Machine-learning estimates, not calculations

{"compound": "hexagonal La2O3", "space_group": "P-3m1", "system": "Hf on La's site next to interstitial N", "method": "ML-HSE06", "E_bind (neutral pair from neutral constituents, positive if bound) [eV]": 2.97}
{"compound": "α-quartz GeO2", "system": "zinc–tungsten complex (Zn_{Ge}–W_{Ge})", "method": "surrogate HSE06", "E_bind (neutral pair from neutral constituents, positive if bound) [eV]": 5.23}
{"compound": "alpha-GaN", "system": "hydrogen–hafnium complex (H_{i}–Hf_{Ga})", "method": "ML-estimated HSE06", "E_bind (Hf_{Ga}[+] + H_{i}[+] ⇌ (Hf_{Ga}-H_{i})[2+], positive if bound) [eV]": -0.27}
{"compound": "alpha-Al2O3", "system": "cobalt–lanthanum complex (Co_{i}–La_{Al})", "method": "surrogate HSE06", "E_bind (Fermi level in the middle of the gap, positive if bound) [eV]": 0.25}
{"compound": "C", "space_group": "Fd-3m, #227", "system": "magnesium–chlorine complex (Mg_{C}–Cl_{C})", "method": "estimated HSE06", "E_bind (Cl_{C}[2+] + Mg_{C}[-] ⇌ (Cl_{C}-Mg_{C})[+], positive if bound) [eV]": 5.82}
{"compound": "beta-Ga2O3", "system": "nitrogen–molybdenum complex (N_{O}–Mo_{Ga})", "method": "ML-estimated HSE06", "E_bind (Fermi level in the middle of the gap, positive if bound) [eV]": 1.12}
{"compound": "zinc-blende GaP", "system": "phosphorus divacancy (V_{P}–V_{P})", "method": "ML-predicted HSE06", "E_bind (Fermi level in the middle of the gap, positive if bound) [eV]": 1.09}
{"compound": "beta-Si3N4", "system": "chromium–lithium complex (Cr_{i}–Li_{Si})", "method": "ML-predicted HSE06", "E_bind (Li_{Si}[2-] + Cr_{i}[+] ⇌ (Li_{Si}-Cr_{i})[-], positive if bound) [eV]": 3.68}
{"compound": "3C-SiC", "system": "tellurium–germanium complex (Te_{Si}–Ge_{Si})", "method": "surrogate HSE06", "E_bind (Fermi level at the conduction band minimum, positive if bound) [eV]": -0.08}
{"compound": "diamond cubic Si", "system": "oxygen–palladium complex (O_{i}–Pd_{Si})", "method": "ML-predicted HSE06", "E_bind (Pd_{Si}[-] + O_{i}[0] ⇌ (Pd_{Si}-O_{i})[-], positive if bound) [eV]": 0.48}
{"compound": "ZnGaInO4", "space_group": "P2/m, #10", "system": "arsenic–arsenic complex (As_{Zn}–As_{Zn}), an ordered alloy", "method": "ML-estimated HSE06", "E_bind (neutral pair from neutral constituents, positive if bound) [eV]": 0.03}
{"compound": "alpha-quartz SiO2", "space_group": "P3221", "system": "As on O's site next to a vacancy of Si", "method": "estimated HSE06", "E_bind (As_{O}[-] + V_{Si}[0] ⇌ (As_{O}-V_{Si})[-], positive if bound) [eV]": 7.97}
{"compound": "zinc-blende GaAs", "space_group": "F-43m", "system": "In on Ga's site next to interstitial N", "method": "ML-HSE06", "E_bind (In_{Ga}[0] + N_{i}[0] ⇌ (In_{Ga}-N_{i})[0], positive if bound) [eV]": 0.09}
{"compound": "zinc-blende InP", "space_group": "F-43m", "system": "As on In's site next to interstitial Na", "method": "ML-HSE06", "E_bind (Fermi level in the middle of the gap, positive if bound) [eV]": 0.13}
{"compound": "monoclinic HfO2", "space_group": "P2_1/c, #14", "system": "vacancy–tellurium complex (V_{O}–Te_{O})", "method": "ML-estimated HSE06", "E_bind (Te_{O}[6+] + V_{O}[2+] ⇌ (Te_{O}-V_{O})[8+], positive if bound) [eV]": -1.41}
{"compound": "wurtzite ZnO", "space_group": "P6_3mc, #186", "system": "gallium–iron complex (Ga_{Zn}–Fe_{Zn})", "method": "ML-predicted HSE06", "E_bind (Fe_{Zn}[+] + Ga_{Zn}[+] ⇌ (Fe_{Zn}-Ga_{Zn})[2+], positive if bound) [eV]": -0.45}
{"compound": "cubic Y2O3", "space_group": "Ia-3", "system": "Ge on Y's site next to Na on Y's site", "method": "ML-HSE06", "E_bind (Ge_{Y}[+] + Na_{Y}[0] ⇌ (Ge_{Y}-Na_{Y})[+], positive if bound) [eV]": 0.86}
{"compound": "bixbyite In2O3", "system": "fluorine–beryllium complex (F_{i}–Be_{i})", "method": "estimated HSE06", "E_bind (Be_{i}[2+] + F_{i}[0] ⇌ (Be_{i}-F_{i})[2+], positive if bound) [eV]": 0.34}
{"compound": "wurtzite AlN", "space_group": "P6_3mc, #186", "system": "nickel–hydrogen complex (Ni_{i}–H_{i})", "method": "ML-HSE06", "E_bind (H_{i}[-] + Ni_{i}[0] ⇌ (H_{i}-Ni_{i})[-], positive if bound) [eV]": 0.39}
{"compound": "ZrSiO4", "space_group": "I4_1/amd, #141", "system": "carbon–gallium complex (C_{i}–Ga_{Zr})", "method": "ML-estimated HSE06", "E_bind (Ga_{Zr}[-] + C_{i}[2-] ⇌ (Ga_{Zr}-C_{i})[3-], positive if bound) [eV]": -0.13}
{"compound": "monoclinic ZrO2", "space_group": "P2_1/c, #14", "system": "fluorine–iodine complex (F_{i}–I_{O})", "method": "estimated HSE06", "E_bind (I_{O}[+] + F_{i}[-] ⇌ (I_{O}-F_{i})[0], positive if bound) [eV]": 0.86}
{"compound": "ordered Hf0.5Zr0.5O2", "space_group": "Pc, #7", "system": "lithium–magnesium complex (Li_{i}–Mg_{Zr}), an ordered alloy", "method": "surrogate HSE06", "E_bind (Mg_{Zr}[0] + Li_{i}[+] ⇌ (Mg_{Zr}-Li_{i})[+], positive if bound) [eV]": 0.67}
{"compound": "α-BeO", "system": "silicon–potassium complex (Si_{Be}–K_{Be})", "method": "estimated HSE06", "E_bind (neutral pair from neutral constituents, positive if bound) [eV]": 4.84}
{"compound": "2H-WSe2", "system": "oxygen–carbon complex (O_{Se}–C_{W})", "method": "surrogate HSE06", "E_bind (C_{W}[2-] + O_{Se}[0] ⇌ (C_{W}-O_{Se})[2-], positive if bound) [eV]": 0.1}
{"compound": "HfSiO4", "space_group": "I41/amd", "system": "As on O's site next to Mo on Si's site", "method": "ML-estimated HSE06", "E_bind (neutral pair from neutral constituents, positive if bound) [eV]": 2.34}
{"compound": "CuAu-I ordered In0.5Ga0.5As", "system": "silicon–potassium complex (Si_{In}–K_{Ga}), an ordered alloy", "method": "ML-predicted HSE06", "E_bind (neutral pair from neutral constituents, positive if bound) [eV]": 1.13}
{"compound": "ZnTe", "space_group": "F-43m, #216", "system": "vacancy–hafnium complex (V_{Zn}–Hf_{Zn})", "method": "ML-estimated HSE06", "E_bind (neutral pair from neutral constituents, positive if bound) [eV]": 3.53}
{"compound": "cubic Sc2O3", "system": "nitrogen–selenium complex (N_{i}–Se_{O})", "method": "estimated HSE06", "E_bind (Se_{O}[4+] + N_{i}[2+] ⇌ (Se_{O}-N_{i})[6+], positive if bound) [eV]": -1.21}
{"compound": "CaF2", "space_group": "Fm-3m", "system": "interstitial Co next to interstitial Na", "method": "ML-HSE06", "E_bind (Co_{i}[-] + Na_{i}[+] ⇌ (Co_{i}-Na_{i})[0], positive if bound) [eV]": 0.93}
{"compound": "2H-WS2", "system": "chlorine–yttrium complex (Cl_{i}–Y_{W})", "method": "ML-estimated HSE06", "E_bind (Fermi level at the valence band maximum, positive if bound) [eV]": 1.1}
{"compound": "zinc-blende Si0.5Ge0.5", "space_group": "F-43m, #216", "system": "platinum–arsenic complex (Pt_{Ge}–As_{Ge}), an ordered alloy", "method": "surrogate HSE06", "E_bind (neutral pair from neutral constituents, positive if bound) [eV]": 0.83}
{"compound": "alpha-SnO", "system": "hydrogen–antimony complex (H_{i}–Sb_{Sn})", "method": "ML-estimated HSE06", "E_bind (Sb_{Sn}[+] + H_{i}[+] ⇌ (Sb_{Sn}-H_{i})[2+], positive if bound) [eV]": -0.15}